compound	space group	case	theory	remark	result
Ca(SeH)Br	P6_3mc	-	ML-r2SCAN+rVV10	-	shear modulus μ 8.0 GPa
SnSr/Al2O3 interface	-	-	ML-r2SCAN	a learned potential made the glass; this method failed a lab check	effective work function 3.29 eV
InSb	F-43m	Sn_In	an ML model of the study of a defect (r2SCAN, against HSE06's band edges)	further charges may be stable	ΔHf of the defect at EF = E_VBM + Eg/2 in its most favorable growth limit 0.01 eV
Al3Sn/HfO2 interface	-	-	ML-r2SCAN	a learned potential made the glass; this method failed a lab check	effective work function 3.52 eV